Rough figures, taken from calculations and perturbed at random.

The approximate PBE0 trap level Et − Ev (-1/-2) for the (B_{Si} + N_{O}) complex in sinoite (disilicon dinitride oxide) is 4.2 eV.
[approximate r²SCAN+rVV10] The separation work for MoP(0001) grown on ZrGe(110) is about 3.7 J/m2.
The approximate DFT-HSE06 result for the trap depth Ec − Et (0/-1) of the (Al_{Y} + Hf_{Y}) complex in cubic yttrium oxide (Ia-3, no. 206) is 0.06 eV.
For C on O's site next to Sn on Ga's site in β-Ga2O3 (C2/m), approximate DFT-HSE06 gives the association energy for Fermi energy at the conduction band edge (energy cost of separating the pair) as about 1.3 eV.
Turning to the (V_{O} + H_{i}) complex in wurtzite zinc oxide (P63mc, no. 186) (remark: the atom fills the vacancy), the approximate DFT-HSE06 association energy for neutral defects (energy cost of separating the pair) amounts to about 1.03 eV.
At the approximate DFT-r2SCAN level, the impurity segregation energy (interface minus bulk Al0.5Ga0.5As) for Si substituting for Al or Ga at the Al0.5Ga0.5As/GaAs(001) interface (sheet concentration of 0.78×10¹⁴ atoms/cm²) is -0.04 eV.
When Ga in the Pd matrix (T = 650 K) is treated with approximate DFT-r2SCAN, the grain boundary segregation free energy is -0.64 eV.
Method: approximate DFT-r2SCAN; property: trap level Et − Ev (-1/-2); structure: Sr on Hf's site next to interstitial Li in monoclinic HfO2 (P21/c) (remark: at or just beyond a band edge in HSE06); value: about 4.67 eV.
For the association energy for (Mg_{Ga}–Mg_{Ga})^{-2} formed from Mg_{Ga}^{-1} + Mg_{Ga}^{-1} (energy cost of separating the pair) of Mg on Ga's site next to Mg on Ga's site in zinc-blende GaP (F-43m), approximate DFT-r2SCAN yields about -0.3 eV.
Here the conduction band offset ΔEc (positive if lower in GaSb) for the InAs/GaSb(001) interface is given by approximate DFT-r2SCAN as about -0.74 eV.
Property: trap level Et − Ev (+1/-1); system: Hf on In's site next to a vacancy of In in InGaZnO4 (P2/m, an ordered alloy) (remark: the host may rearrange around Hf_In–v_In(+1); Hf_In–v_In can rearrange into a lower defect); approximate PBE0 value: about 1.98 eV.
Note on Ba in Au at 550 K: E_seg,min with approximate DFT-r2SCAN is about -2.16 eV.
